ML estimates for real and hypothetical materials

Within ML-r2SCAN, CuGeH₆ (101̄) (P1̄) is found to have an E_SS − E_V (filled surface states) of 0.149 eV.
Within ML-r2SCAN, Ni₃Ti₂O₇ (101) (Pm) is found to have an E_SS − E_V (filled surface states) of 0.224 eV.
Within ML-r2SCAN+U, TiGeO₄ (110) (I4/m) is found to have an E_SS − E_V (filled surface states) of 0.220 eV.
SrV₄O₉ (001) (P4/n) was studied in ML-r2SCAN+U, where its E_SS − E_V (filled surface states) equals 0.134 eV.